Machine-learning estimates, not calculations

crystal  space group  system  method  remark  result
rutile SnO2  -  Sn vacancy and the C_O substitutional defect side by side  estimated HSE06  shallow levels aren't counted  0/-1 transition level relative to the CBM (downward) 0.13 eV
rhombohedral LaAlO3  R-3c  phosphorus on the lanthanum site beside beryllium in place of one aluminum atom  ML-predicted HSE06  shallow levels aren't counted  thermodynamic charge transition level (+3/+2) from the valence band 0.61 eV
monoclinic ZrO2  -  interstitial Li atom with F on the O sublattice as its nearest neighbour  ML-HSE06  -  Fermi-level-dependent binding energy at mid-gap -0.15 eV
bulk hexagonal BN  -  extra, interstitial F atom beside a Cu atom at an interstitial site  surrogate HSE06  shallow levels aren't counted  0/-2 ionization level above the VBM 5.33 eV
θ-Al2O3  -  complex of a P_O substitution and a K_i interstitial  ML-HSE06  -  defect-pair binding energy for P_O(+3) + K_i(+1) → P_O–K_i(+4) -1.07 eV
zinc-blende BAs  -  Sr_B-V_B pair in the +2 charge state  surrogate r2SCAN  -  long-range migration barrier 3.65 eV
HfO2  Pca21  Be_Hf-C_O complex  estimated HSE06  shallow levels aren't counted  location of ε(0/-4) above the valence band edge 3.9 eV
4H-SiC  P63mc  extra N atom between lattice sites immediately neighbouring the In_Si substitutional defect  ML-predicted HSE06  shallow levels aren't counted  -1/-2 thermodynamic level (from VBM) 2.58 eV
InGaZnO4  P2/m  nearest-neighbour pair of a single Sb atom replacing In and Al substituting for Ga, an ordered alloy  estimated HSE06  -  fixed-charge binding energy (q = +2) -0.01 eV
CdTe  F-43m  -1 state of Mo on the Cd site paired with a Cd vacancy, zinc-blende  estimated r2SCAN  -  activation energy for migration 1.5 eV
hexagonal La2O3  -  Ga at a La site next to Zr replacing a La atom  ML-predicted HSE06  shallow levels aren't counted  transition level above valence band (+2/+1) 0.35 eV
bulk 2H-MoS2  -  complex of Ca in place of one Mo atom and Ta at a Mo site  ML-estimated HSE06  shallow levels aren't counted  position of the -1/-2 level above the VBM 0.72 eV